Estimated by a model fitted to DFT

CaF2 (Fm-3m), Be on Ca's site next to interstitial N
functional: surrogate HSE06
remark: shallow levels aren't counted
E(2-/3-) - E_VBM: 9.22 eV

cubic ZnS, tantalum on the zinc site complexed with a sodium interstitial
functional: surrogate HSE06
complex binding energy for (Ta_Zn–Na_i)^0 from Ta_Zn^- + Na_i^+ (positive means attraction): 0.69 eV

monoclinic ZrO2 (P21/c), Sb on Zr's site next to interstitial Fe
functional: surrogate HSE06
remark: shallow levels aren't counted
E(4+/3+) - E_VBM: 1.37 eV

h-BN (P63/mmc), I on N's site next to interstitial Mn
functional: ML-estimated HSE06
complex binding energy for (I_N–Mn_i)^4+ from I_N^2+ + Mn_i^2+ (positive means attraction): -2.52 eV